SrZn2Sb2 in P4/nmm
functional: ML-DFT-r2SCAN
interband ε2 (0.5 eV): 8.9

Ba1 Ca4 S5 in P4/mmm, No. 123
functional: ML-r2SCAN+rVV10
elastic constant (C66): 54.1 GPa

Ho₂O₂Se(011̄1) (P3̄m1) on GaN(111)A (F4̄3m)
functional: ML-r2SCAN+rVV10
interface dipole: -0.77 eV

Li6Ba8Ca2NF23 in I4/mmm
functional: ML-r2SCANh
volume: 14.3 Å³ per atom